Crystal  Method  Remark  Predicted Tauc gap [eV]
glassy Zn18Ge14Se68 (at.%)  ML-r2SCAN with HSE06's shift  a learned potential made the glass; this method failed a lab check  1.64
glassy Pb15As24Te21S40 (at.%)  ML-r2SCAN with HSE06's shift  a learned potential made the glass; this method failed a lab check  1.15
amorphous Ag4Zr4Se77Te15  ML-r2SCAN with HSE06's shift  a learned potential made the glass; this method failed a lab check  0.93
amorphous Y94Ta6 oxide  ML-r2SCAN with HSE06's shift  a learned potential made the glass; this method failed a lab check  5.13
glassy Ge23Sb8Te36S33 (at.%)  ML-r2SCAN with HSE06's shift  a learned potential made the glass; this method failed a lab check  0.96
amorphous Ta60Ga28Y12 oxide  ML-r2SCAN with HSE06's shift  a learned potential made the glass; this method failed a lab check  4.85
glassy (Ta2O5)0.333(Al2O3)0.182(BaO)0.288(TiO2)0.197  ML-r2SCAN with HSE06's shift  a learned potential made the glass; this method failed a lab check  4.61
glassy (Al2O3)0.496(SiO2)0.347(La2O3)0.157  ML-r2SCAN with HSE06's shift  a learned potential made the glass; this method failed a lab check  6.42